Estimated by a model fitted to DFT

[surrogate r²SCAN+rVV10] film of Sc(0001) on Pd-terminated PdCoO2(0001) (remark: this method has passed no lab check, and failed one on pairs that react): work of separation = 5.83 J/m²
[surrogate r²SCAN+rVV10] film of PdAs2(110) (Pa-3) on YGe(010) (Cmcm): work of separation = 2.17 J/m²
[surrogate r²SCAN+rVV10] film of RuGe(100) (P213) on BaHI(001) (P4/nmm): work of separation = 0.8 J/m²
[surrogate r²SCAN+rVV10] film of Re(0001) on TiN(001) (remark: this method has passed no lab check, and failed one on pairs that react): work of separation = 2.41 J/m²
[surrogate r²SCAN+rVV10] film of LiPb(11-20) (R-3m) on SnNb2O6(001) (C2/c) (remark: this method failed a lab check: work of separation): work of separation = 1.01 J/m²
[surrogate r²SCAN+rVV10] film of PrMg2(100) (Fd-3m) on InGaAs2(001) (P-4m2) [zincblende (100)] (remark: this method failed a lab check: work of separation): work of separation = 2.54 J/m²
[surrogate r²SCAN+rVV10] film of AlInP2(001) (P-4m2) [zincblende (100)] on ZnGeAs2(100) (I-42d): work of separation = 2.37 J/m²
[surrogate r²SCAN+rVV10] film of ScGe2(010) (Cmcm) on MgCN2(01-12) (R-3m) (remark: this method failed a lab check: work of separation): work of separation = 0.94 J/m²